These calculated values have been blurred a little, so none is exact

## corundum (Al₂O₃), complex formed by a substitutional Ga impurity at the Al site and a substitutional Ga impurity at the Al site (Ga(Al)–Ga(Al))
approximate DFT-HSE06 results
E_bind for Ga(Al)⁰ + Ga(Al)⁰ → (Ga(Al)-Ga(Al))⁰ (energy released on pairing): 0.12 eV

## monoclinic HfO₂, complex formed by a substitutional Al impurity at the Hf site and a substitutional In impurity at the Hf site (Al(Hf)–In(Hf))
approximate DFT-HSE06 results
E_bind for Al(Hf)⁻ + In(Hf)⁻ → (Al(Hf)-In(Hf))²⁻ (energy released on pairing): 0.26 eV